Surrogate-model predictions

ML-estimated HSE06 gives oxygen in place of one arsenic atom paired with interstitial sodium in zinc-blende AlAs (space group F-43m) a binding energy for E_F pinned at the valence band's top of -0.17 eV.
ML-estimated HSE06 predicts that a nearest-neighbor pair of W replacing a Ga atom and As replacing a N atom in wurtzite GaN has a binding energy of the complex formed via As_N(0) + W_Ga(+3) → As_N–W_Ga(+3) of 0.3 eV.
ML-estimated HSE06 predicts that S on the O site paired with a Cr interstitial in rutile SnO2 has a pair binding energy at total charge +1 of 0.29 eV.
ML-predicted HSE06 predicts that an extra, interstitial Co atom beside a missing La atom in hexagonal La2O3 (space group P-3m1) has a neutral-state association energy of 7.01 eV.